A fitted model's guesses for materials that may not exist (not first-principles results).

Calculations on a crystalline Ni3Mo/a-ZrO2 stack, with 7 interfacial O atoms per nm² with ML-DFT (r2SCAN) (remark: a learned potential made the glass) yield a unrelaxed work of separation of 2.78 J/m².
Calculations on a Cr3Hf/a-SiO2 stack with ML-DFT (r2SCAN) (remark: a learned potential made the glass) yield a unrelaxed work of separation of 2.38 J/m².
Calculations on a crystalline Re3Mg/a-ZrO2 stack with ML-DFT (r2SCAN) (remark: a learned potential made the glass) yield a unrelaxed work of separation of 3.31 J/m².
With ML-DFT (r2SCAN), we obtain for a crystalline OsV/a-ZrO2 stack (remark: a learned potential made the glass) a unrelaxed work of separation of 3.42 J/m².
Calculations on MoSr on amorphous Al2O3 with ML-DFT (r2SCAN) (remark: a learned potential made the glass) yield a unrelaxed work of separation of 2.25 J/m².
Calculations on an Os3Sr/a-ZrO2 stack, with 4.5 interfacial O atoms per nm² with ML-DFT (r2SCAN) (remark: a learned potential made the glass) yield a unrelaxed work of separation of 2.64 J/m².
Calculations on a CdMo/a-ZrO2 stack with ML-DFT (r2SCAN) (remark: a learned potential made the glass) yield a unrelaxed work of separation of 0.79 J/m².
Calculations on Pd3W on amorphous Al2O3 with ML-DFT (r2SCAN) (remark: a learned potential made the glass) yield a unrelaxed work of separation of 1.02 J/m².
With ML-DFT (r2SCAN), we obtain for a crystalline MoZrN2/a-Al2O3 stack (remark: a learned potential made the glass) a unrelaxed work of separation of 1.90 J/m².
Calculations on a crystalline W3Ir/a-Al2O3 stack with ML-DFT (r2SCAN) (remark: a learned potential made the glass) yield a unrelaxed work of separation of 2.58 J/m².
Calculations on a Sr3Fe/a-HfO2 stack with ML-DFT (r2SCAN) (remark: a learned potential made the glass) yield a unrelaxed work of separation of 2.55 J/m².
With ML-DFT (r2SCAN), we obtain for an Au3Ba/a-SiO2 stack (remark: a learned potential made the glass) a unrelaxed work of separation of 1.19 J/m².